At the ML-r²SCAN+rVV10 level, H2BOF3 (P21/c) shows a mh* of 15.4 m0. According to ML-HSE06 with spin–orbit coupling, ZnAlAsTe (R3m) has a mh* of 0.43 m0. At the ML-r²SCAN+rVV10 level, C14H12O2 (P-1) shows a mh* of 6.1 m0. According to ML-DFT-r2SCAN, Li2SrZrF8 (I-4) has a mh* of 18.1 m0. According to ML-r²SCAN+U, CoInTeO6 (P312) has a mh* of 5.9 m0. According to ML-r²SCAN+rVV10, Rb2MgHfTe4 (Pmn21) has a mh* of 1.04 m0. At the ML-DFT-r2SCAN level, BaCu(PO4)Br (Pbcm) shows a mh* of 2.46 m0. According to ML-r²SCAN+rVV10, Tl8BaSnTe6 (I4/m) has a mh* of 0.276 m0.